According to an ML model of a dielectric-dependent hybrid + spin-orbit coupling, β-Al0.5In0.25Ga1.25O3/β-Ga1.5Al0.5O3, strained to β-Al0.25Ga1.75O3 (−201) (remark: this method failed a lab check) has a VBO (β-Al0.5In0.25Ga1.25O3 − β-Al0.5Ga1.5O3) of 0.19 eV.
At the ML model of a dielectric-dependent hybrid + spin-orbit coupling level, BaTi0.25Zr0.75O3/KSb0.25Ta0.75O3, strained to Ca0.5Pb0.5Zr0.5Ge0.5O3 (001) (remark: this method failed a lab check) shows a VBO (BaZr0.75Ti0.25O3 − KTa0.75Sb0.25O3) of 0.19 eV.
According to an ML model of a dielectric-dependent hybrid + spin-orbit coupling, β-Ga1.75In0.25O3/β-Ga0.5Al1.5O3, strained to β-Ga2O3 (001) (remark: this method failed a lab check) has a VBO (β-In0.25Ga1.75O3 − β-Al1.5Ga0.5O3) of 0.28 eV.
At the ML model of a dielectric-dependent hybrid + spin-orbit coupling level, β-AlGa0.5In0.5O3/β-Ga1.5Al0.5O3, strained to β-Al1.5In0.5O3 (001) (remark: this method failed a lab check) shows a VBO (β-AlIn0.5Ga0.5O3 − β-Al0.5Ga1.5O3) of 0.00 eV.
According to an ML model of a dielectric-dependent hybrid + spin-orbit coupling, La0.5Y0.5ScO3/Sr0.5Ba0.5HfO3, strained to SrTiO3 (001) (remark: this method failed a lab check) has a VBO (Y0.5La0.5ScO3 − Ba0.5Sr0.5HfO3) of 0.50 eV.
At the ML model of a dielectric-dependent hybrid + spin-orbit coupling level, SrSnO3/SrZrO3, strained to KNbO3 (001) (remark: this method failed a lab check) shows a VBO (SrSnO3 − SrZrO3) of -0.22 eV.
At the ML model of a dielectric-dependent hybrid + spin-orbit coupling level, BiScO3/K0.5Na0.5NbO3 on Y0.5Bi0.5Al0.25Sc0.75O3(001) (remark: this method failed a lab check) shows a VBO (BiScO3 − K0.5Na0.5NbO3) of 0.80 eV.
According to an ML model of a dielectric-dependent hybrid + spin-orbit coupling, KTaO3/SrHf0.25Zr0.75O3, strained to AgNbO3 (001) (remark: this method failed a lab check) has a VBO (KTaO3 − SrZr0.75Hf0.25O3) of 0.15 eV.